Estimates, from a fitted model

Columns: ML-estimated electrical resistivity ρ [μΩ cm]; ML-estimated linear expansion coefficient [10⁻⁶/K]
Co2Si3Ge4 40 11.7
SmRh3C (#221) 71 8.6
CuSi 15 13.0
OsAl0.5Si1.5 78 8.2
ZnV 28 11.7
Hf2InRu 35 9.2
RbRu2O6 350 11.5
Ti4Ir2O0.95As0.05 280 8.6